| crystal | method | n-SBH [eV] |
|---|---|---|
| film of TiN(001) on Ca-terminated CaSnO$_3$(010) | ML-r2SCAN+rVV10 with HSE06 band edges | -0.2 |
| film of Rh(001) on β-gallia-structured Ga$_2$O$_3$(100) | ML-r2SCAN+rVV10 with HSE06 band edges | 0.7 |
| film of Os(0001) on HfGeO$_4$(112) | ML-r2SCAN+rVV10 with HSE06 band edges | 2.9 |
| film of CuPd(110) on Hf-terminated SrHfO$_3$(010) | ML-r2SCAN+rVV10 with HSE06 band edges | 2.9 |
| film of TiAl(101) on Pb-terminated PbTiO$_3$(100) | ML-r2SCAN+rVV10 with HSE06 band edges | 0.6 |
| Pt3Sn(111) on Sr-ended SrZrO3(010) (orthorhombic perovskite structure) | ML-r2SCAN+rVV10 with HSE06 band edges | 2.4 |
| film of CuZn(110) on AlF$_3$(11−20) | ML-r2SCAN+rVV10 with HSE06 band edges | 1.7 |
| film of Ni(001) on La-terminated La$_2$SiO$_5$(010) | ML-r2SCAN+rVV10 with HSE06 band edges | 2.4 |
| film of W(110) on BaSO$_4$(100) | ML-r2SCAN+rVV10 with HSE06 band edges | 3.1 |
| film of CuPd(110) on NaTaO$_3$(120) | ML-r2SCAN+rVV10 with HSE06 band edges | 0.5 |
| film of Ag(111) on KBr(001) | ML-r2SCAN+rVV10 with HSE06 band edges | 2.4 |
| Sb(0001) on MoO3(100) (molybdite structure) | ML-r2SCAN+rVV10 with HSE06 band edges | 0.4 |
| film of Zn(0001) on BaWO$_4$(001) | ML-r2SCAN+rVV10 with HSE06 band edges | 2.0 |
| film of Cu(111) on LiCl(110) | ML-r2SCAN+rVV10 with HSE06 band edges | 3.9 |
| Rh(111) on ZrO2(001) (baddeleyite structure) | ML-r2SCAN+rVV10 with HSE06 band edges | 1.8 |
| film of Ni(111) on La-terminated La$_2$SiO$_5$(010) | ML-r2SCAN+rVV10 with HSE06 band edges | 2.5 |
| film of Sb(0001) on Hf-terminated SrHfO$_3$(010) | ML-r2SCAN+rVV10 with HSE06 band edges | 3.4 |
| film of Al(111) on Sr-terminated SrZrO$_3$(101) | ML-r2SCAN+rVV10 with HSE06 band edges | 0.9 |
| film of Pt(111) on YAlO$_3$(100) | ML-r2SCAN+rVV10 with HSE06 band edges | 4.1 |
| film of TiAl(101) on layered boron nitride-structured BN(0001) | ML-r2SCAN+rVV10 with HSE06 band edges | 3.1 |
| film of Cu(001) on polar orthorhombic hafnia-structured ZrO$_2$(210) | ML-r2SCAN+rVV10 with HSE06 band edges | 2.0 |
| film of Mg(0001) on Y$_2$Si$_2$O$_7$(111) | ML-r2SCAN+rVV10 with HSE06 band edges | 1.5 |
| film of Re(0001) on PbWO$_4$(101) | ML-r2SCAN+rVV10 with HSE06 band edges | 1.7 |
| film of K(110) on CdF$_2$(110) | ML-r2SCAN+rVV10 with HSE06 band edges | -0.2 |
| film of Nb(110) on Sb$_2$O$_3$(100) | ML-r2SCAN+rVV10 with HSE06 band edges | 1.0 |
| film of Ga(010) on MgCO$_3$(10−14) | ML-r2SCAN+rVV10 with HSE06 band edges | 2.9 |
| film of Ag(111) on BaF$_2$(110) | ML-r2SCAN+rVV10 with HSE06 band edges | 4.2 |
| film of La(111) on Ta$_3$N$_5$(011) | ML-r2SCAN+rVV10 with HSE06 band edges | 0.1 |
| film of TiN(001) on baddeleyite-structured HfO$_2$(111) | ML-r2SCAN+rVV10 with HSE06 band edges | 1.0 |
| Pd(111) on HfO2(110) (polar orthorhombic hafnia structure) | ML-r2SCAN+rVV10 with HSE06 band edges | 3.5 |
| film of Pb(001) on ScPO$_4$(100) | ML-r2SCAN+rVV10 with HSE06 band edges | 1.7 |
| Au(001) on La2SiO5(−101) (X1 oxyorthosilicate structure) | ML-r2SCAN+rVV10 with HSE06 band edges | 3.5 |